Surrogate-model predictions for materials that may not exist

Calculations on Hf5Ga2Pd in I4/mcm with ML-r2SCAN yield a cohesive energy of 5.65 eV/atom. With ML-r2SCAN+rVV10, we obtain for Ca2Si3O8 in P4/nnc, tetragonal a cohesive energy of 6.43 eV/atom.